According to ML-r²SCAN, TiGe2 on InP(110) has an areal energy density of the interface of 0.91 J/m^2.
At the ML-r²SCAN level, the ZrGa2/AlN (10-10) interface shows an areal energy density of the interface of 2.10 J/m^2.
At the ML-r²SCAN level, the V3Sn/GaN (10-10) interface shows an areal energy density of the interface of 1.31 J/m^2.
At the ML-r²SCAN level, the IrGa/BAs (110) interface shows an areal energy density of the interface of 1.05 J/m^2.
At the ML-r²SCAN level, the Tb/InAlP2 (110) interface shows an areal energy density of the interface of -3.06 J/m^2.
At the ML-r²SCAN level, Pt on SiGe(110) shows an areal energy density of the interface of -3.57 J/m^2.
At the ML-r²SCAN level, the ScIr/CdZnTe2 (110) interface shows an areal energy density of the interface of 0.51 J/m^2.
According to ML-r²SCAN, the La2Sb/AlGaN2 (10-10) interface has an areal energy density of the interface of -0.12 J/m^2.